Predictions of a model fitted to DFT for known or invented materials (not first-principles results):

Calculations on Sc in the Cu matrix (T = 550 K) with ML-r2SCAN meta-GGA yield a Gibbs energy of GB segregation of -0.83 eV.

With ML-r2SCAN meta-GGA, we obtain for F in the Ni matrix (T = 900 K) a Gibbs energy of GB segregation of -1.40 eV.

With ML-r2SCAN meta-GGA, we obtain for Tl in the Cu matrix (T = 450 K) a Gibbs energy of GB segregation of -0.76 eV.

Calculations on Al in the W matrix (T = 750 K) with ML-r2SCAN meta-GGA yield a Gibbs energy of GB segregation of -0.54 eV.